Properties predicted by machine learning for known or invented materials:

Co3MnO8 in P63mc was studied in ML-r²SCAN+U, where its modulus of rigidity equals 93 GPa. Within ML-r²SCAN, Cs2O8P2U in C2/c is found to have a modulus of rigidity of 19.6 GPa. Within ML-LDA, Al5CN4 in R-3m is found to have a modulus of rigidity of 139 GPa. manganese disulfide (MnS2) in R3m was studied in ML-r²SCAN+rVV10, where its modulus of rigidity equals 25.6 GPa. AcAs4Hf2Nb in R-3m was studied in ML-PBEsol, where its modulus of rigidity equals 58 GPa. Within ML-r²SCAN+U+rVV10, Cu2Ge2O7Sr in Pnma is found to have a modulus of rigidity of 39.0 GPa. Within ML-r²SCAN, GaNi6Rh in C2/m is found to have a modulus of rigidity of 90 GPa. Within ML-r²SCAN, BeN2NiSr in C2/m is found to have a modulus of rigidity of 45.0 GPa.